## Mo3Si on Ge(001)
ML-r2SCAN results
interface energy: 1.52 J/m2